Estimates for ideal, clean interfaces

estimated r2SCAN+rVV10 predicts that CuAu(001) on MoB2(10-14) has a work of separation (WoS) of 3.4 J m⁻².
estimated r2SCAN+rVV10 predicts that CuAl2(110) on MgGeAs2(110) (remark: this method failed a lab check: work of separation) has a work of separation (WoS) of 1.2 J m⁻².